Estimates, from a fitted model

For each compound: ML-estimated forbidden gap [eV]; ML-estimated Debye temperature [K]
BaK₂Sr(PO₄)₂, 7.36 386
SnZr₀.₈₄Ti₀.₁₆Se₃, 0.88 196
ZnHg₃Se₁.₉S₀.₁Cl₄, 2.28 139
C8H22N2OBi2Cl8, 2.96 204
Hg₀.₂₅Mn₀.₇₅Te [F4̄3m, No. 216], 1.33 146
RbBi, 0.21 111
NaH₃(TeO₃)₂, 4.17 278
Sb₄Si₃O₁₂, 4.69 401
RuSe₁.₈₅S₀.₁₅, 0.90 403
CdPt₂N₄H₈O₂Cl₂, 2.82 245
Ca₂Sr(BO₃)₂, 6.60 459
In2Te0.02S2.98, 2.08 241
SbIrTe, 0.64 299
Rb₂NdAgBr₆, 3.58 138
CsAsS₂ [P1, No. 1], 2.59 141
Rb₀.₉₂K₀.₀₈GeCl₃, 3.86 159